Calculated results with some random noise added

Within approximate HSE06, the Si–vacancy complex (SiC–VC) in 4H-silicon carbide (space group P6_3mc, #186) (remark: Si_C–v_C can rearrange into a lower defect) is found to have a binding energy of the complex (Si_C⁰ + V_C²⁺ → (Si_C–V_C)²⁺, positive means attraction) of 0.4 eV.